Estimates for ideal, clean interfaces

[ML-predicted r2SCAN+rVV10] tantalum(100) [Im3̄m] grown on germanium disulfide (001) [P2₁/c] (remark: this method failed a lab check: work of separation): work of separation = 3.84 J/m²
[ML-predicted r2SCAN+rVV10] I41md NbP(103) on Cmcm NbB(111): work of separation = 3.56 J/m²
[ML-predicted r2SCAN+rVV10] barium triselenide (100) [P4̄2₁m] grown on zinc sulfide (101̄0) [P6₃mc] [4H polytype]: work of separation = 0.45 J/m²
[ML-predicted r2SCAN+rVV10] Pt₂Ge₃(201) [Pnma] grown on cadmium uranate (010) [Cmmm] (remark: this method failed a lab check: work of separation): work of separation = 1.04 J/m²
[ML-predicted r2SCAN+rVV10] gallium antimonide (110) [F4̄3m] grown on magnesium fluoride (110) [P4₂/mnm]: work of separation = 0.23 J/m²
[ML-predicted r2SCAN+rVV10] C2/m Nb6C5(110) on Pm-3m YbHg(110): work of separation = 2.51 J/m²
[ML-predicted r2SCAN+rVV10] holmium(0001) [P6₃/mmc] grown on zinc oxide (0001)A [P6₃mc] (remark: this method failed a lab check: work of separation): work of separation = 4.02 J/m²
[ML-predicted r2SCAN+rVV10] magnesium(0001) [P6₃/mmc] grown on Cu₃Sn(021) [Pmmn]: work of separation = 1.73 J/m²
[ML-predicted r2SCAN+rVV10] 4H silicon carbide (0001)A grown on beryllium carbide (111) [Fm3̄m]: work of separation = 3.62 J/m²
[ML-predicted r2SCAN+rVV10] lanthanum tristannide (111) [Pm3̄m] grown on cadmium bromide (0001) [P6₃mc] [4H polytype] (remark: this method failed a lab check: work of separation): work of separation = 0.39 J/m²
[ML-predicted r2SCAN+rVV10] TiGa₃(112) [I4/mmm] grown on lanthanum ferrite (100) [Pnma] (remark: this method failed a lab check: work of separation): work of separation = 1.51 J/m²
[ML-predicted r2SCAN+rVV10] silver iodide (110) [F4̄3m] grown on scandium disilicate (010) [C2/m]: work of separation = 0.62 J/m²